Machine-learning estimates, not calculations

estimated r2SCAN+rVV10 predicts that hexagonal NiAs(10-10) deposited on monoclinic NbTe2(10-1) has a work of separation of 0.56 J/m².
estimated r2SCAN+rVV10 predicts that tetragonal ZrH2(112) deposited on hexagonal Nb2AlC(10-10) has a work of separation of 1.7 J/m².
estimated r2SCAN+rVV10 gives Fm-3m PbS(100) on Immm K2PtS2(011) a work of separation of 0.4 J/m².
estimated r2SCAN+rVV10 predicts that Pm-3m SrTl(110) on Fm-3m InTe(100) has a work of separation of 1.11 J/m².
estimated r2SCAN+rVV10 gives Pm-3m Ba3SnO(100) on Pm-3m LaCd(110) a work of separation of 1.34 J/m².
estimated r2SCAN+rVV10 gives Pm-3n V3Ge(111) on P63/mmc MoS2(0001) (remark: this method failed a lab check: work of separation) a work of separation of 1.53 J/m².
estimated r2SCAN+rVV10 predicts that orthorhombic ScSi(001) deposited on monoclinic ScTaO4(110) (remark: this method failed a lab check: work of separation) has a work of separation of 1.41 J/m².
estimated r2SCAN+rVV10 predicts that trigonal Sb2Te(0001) deposited on trigonal MgBe2N2(0001) (remark: this method failed a lab check: work of separation) has a work of separation of 0.3 J/m².
estimated r2SCAN+rVV10 predicts that rock-salt PaN(100) deposited on tetragonal Ca4Sb2O(001) (remark: this method failed a lab check: work of separation) has a work of separation of 0.89 J/m².
estimated r2SCAN+rVV10 predicts that Pmmn TaNi3(010) on R-3m KYS2(10-14) (remark: this method failed a lab check: work of separation) has a work of separation of 1.89 J/m².
estimated r2SCAN+rVV10 predicts that cubic Pd3Sn(111) deposited on tetragonal Nb5Ge3(101) has a work of separation of 3.15 J/m².
estimated r2SCAN+rVV10 gives orthorhombic NiSi(111) deposited on cubic PdCu3(110) a work of separation of 3.94 J/m².
estimated r2SCAN+rVV10 predicts that cubic TiN(100) deposited on tetragonal FeNi(001) has a work of separation of 3.02 J/m².
estimated r2SCAN+rVV10 predicts that P63/mmc PtSb(10-11) on P4/nmm Bi2OS2(001) (remark: this method failed a lab check: work of separation) has a work of separation of 0.73 J/m².
estimated r2SCAN+rVV10 gives Fm-3m NdTe(100) on Fm-3m CeO2(111) (remark: this method failed a lab check: work of separation) a work of separation of 1.46 J/m².
estimated r2SCAN+rVV10 gives hcp Os(10-10) deposited on tetragonal Pd4Se(001) a work of separation of 4.34 J/m².
estimated r2SCAN+rVV10 predicts that P63/mmc Mo2GaC(10-12) on Cmcm CaSO4(001) (remark: this method failed a lab check: work of separation) has a work of separation of 0.61 J/m².
estimated r2SCAN+rVV10 predicts that Fm-3m K2Te(110) on Fm-3m PbS(100) has a work of separation of 0.42 J/m².
estimated r2SCAN+rVV10 gives tetragonal TiAl(110) deposited on cubic Laves phase YNi2(110) a work of separation of 3.46 J/m².
estimated r2SCAN+rVV10 gives hexagonal Pt2Ge(10-11) deposited on hexagonal VP(10-10) a work of separation of 2.54 J/m².
estimated r2SCAN+rVV10 gives CoAl(110) on a Bi2O3(−101) (bismite structure) substrate (remark: this method failed a lab check: a work of adhesion's change between two substrates) a work of separation of 1.46 J/m².
estimated r2SCAN+rVV10 predicts that hexagonal Zr5Ge3(10-10) deposited on cubic Cu3TaSe4(110) (remark: this method failed a lab check: work of separation) has a work of separation of 2.04 J/m².
estimated r2SCAN+rVV10 predicts that P6/mmm YGa2(10-11) on I4/mmm VNi3(101) has a work of separation of 3.78 J/m².
estimated r2SCAN+rVV10 predicts that Fm-3m Co2FeAl(110) on Pm-3n V3Ge(110) has a work of separation of 4.82 J/m².